Surrogate-model predictions

At the ML-HSE06 level, the nearest-neighbour pair of the Ni interstitial and substitutional Li on the Hf site in polar orthorhombic HfO2 shows a binding energy when E_F lies at the host's own trapped hole's level of 0.98 eV.

At the ML-HSE06 level, the nearest-neighbour configuration of a vacancy on the N sublattice and a vacant N site in wurtzite GaN (space group P63mc) shows a binding energy with the Fermi level at mid-gap of -0.23 eV.

According to estimated HSE06, a complex of P occupying one Ti site and W at a site normally held by Ti at nearest-neighbour separation in rutile TiO2 has a binding energy (positive if they attract) (P_Ti(0) + W_Ti(+1) → P_Ti–W_Ti(+1)) of 0.21 eV.

At the ML-HSE06 level, the P_C substitutional defect next to the Na_i defect in 4H-SiC shows a pair binding energy for a Fermi level at the conduction band's bottom of 0.05 eV.

At the estimated HSE06 level, one Ag atom in place of a host B atom with substitutional P on the N site as its nearest neighbour in cubic BN shows a binding energy (positive if they attract) (Ag_B(-1) + P_N(0) → Ag_B–P_N(-1)) of 0.91 eV.

According to estimated HSE06, the Li_Zr-Cl_i pair in monoclinic ZrO2 has a binding energy (Fermi level at the host's own trapped hole's level) of 0.16 eV.

At the ML-estimated HSE06 level, a nearest-neighbor pair of rhenium on the aluminum site and a chlorine atom occupying an oxygen site in α-Al2O3 shows a binding energy (Fermi level at the conduction band's bottom) of 1.8 eV.

At the surrogate HSE06 level, Ga on the Si sublattice directly beside substitutional Sn on the Si site in alpha-quartz SiO2 (space group P3221) shows a binding energy, neutral complex from neutral partners of 0.15 eV.

At the ML-estimated HSE06 level, the nearest-neighbour pair of one Se atom in place of a host As atom and Nb on the Ga sublattice in zinc-blende GaAs shows a fixed-charge binding energy (q = +1) of 0.34 eV.

According to ML-estimated HSE06, silicon on the beryllium site beside nitrogen replacing an oxygen atom in wurtzite BeO has an association energy for N_O(-1) + Si_Be(0) → N_O–Si_Be(-1) of 0.94 eV.

According to estimated HSE06, a single Se atom replacing O as a nearest neighbour of an extra Co atom between lattice sites in tetragonal SrTiO3 has a binding energy associated with Se_O(+2) + Co_i(+3) → Se_O–Co_i(+5) of 0.12 eV.

At the estimated HSE06 level, the 1NN complex of Ge on the In sublattice with the As_Zn substitutional defect in crystalline InGaZnO4, with Ga and Zn ordered in rows shows a Fermi-level-dependent binding energy at the conduction band's bottom of -0.24 eV.

At the surrogate HSE06 level, Lu replacing a Zr atom next to Mg on the Hf site in HfZrO4 (space group Pc) (an ordered alloy) shows a neutral-state association energy of 1.12 eV.

At the estimated HSE06 level, Al in place of one Si atom paired with Be in place of one Si atom in HfSiO4 (space group I41/amd) shows a binding energy, neutral complex from neutral partners of 0.98 eV.

At the ML-predicted HSE06 level, the P_O-Be_i pair in rutile SnO2 shows a complex binding energy for total charge +7 of -2.59 eV.

At the surrogate HSE06 level, a zinc vacancy next to an extra, interstitial oxygen atom in wurtzite ZnO (space group P63mc) shows a binding energy (positive if they attract) (v_Zn(-2) + O_i(0) → v_Zn–O_i(-2)) of 0.61 eV.

According to ML-predicted HSE06, a complex of Zn occupying one Ga site and a single Mo atom replacing Ga at nearest-neighbour separation in β-Ga2O3 (space group C2/m) has a charge-conserving binding energy for Mo_Ga(0) + Zn_Ga(-1) → Mo_Ga–Zn_Ga(-1) of 0.05 eV.

At the estimated HSE06 level, the Sb_Ge-Zn_Ge complex in rutile GeO2 shows an energy gain upon Sb_Ge(+1) + Zn_Ge(0) → Sb_Ge–Zn_Ge(+1) of 0.25 eV.

At the estimated HSE06 level, substitutional Ti on the Mg site as a nearest neighbour of one C atom in an interstitial position in B1 MgO shows an energy released by the reaction Ti_Mg(0) + C_i(-1) → Ti_Mg–C_i(-1) of 1.87 eV.

At the ML-predicted HSE06 level, a Cl interstitial beside substitutional Zr on the Al sublattice in wurtzite AlN (space group P63mc) shows an energy gain upon Zr_Al(-1) + Cl_i(-1) → Zr_Al–Cl_i(-2) of 0.82 eV.

At the surrogate HSE06 level, the As_In-Ta_In pair in zinc-blende InP shows a complex binding energy, As_In(+2) + Ta_In(+2) → As_In–Ta_In(+4) of -1.03 eV.

At the estimated HSE06 level, a complex of potassium replacing an aluminum atom and the oxygen vacancy in rhombohedral perovskite LaAlO3 shows a binding energy at E_F = the conduction band's bottom of 0.02 eV.

According to estimated HSE06 hybrid DFT, C on O's site next to interstitial vanadium (V, which isn't a vacancy) in bixbyite In2O3 (space group Ia-3) has a pair binding energy (> 0 is attractive) for $\mathrm{C_{O}}^{••}$ + $\mathrm{vanadium_{i}}^{•}$ ⇌ ($\mathrm{C_{O}}$–$\mathrm{vanadium_{i}}$)$^{•••}$ of 0.54 eV.

According to ML-HSE06, F on O's site next to interstitial Be in fluorite CeO2 has a E_B (neutral) of 0.2 eV.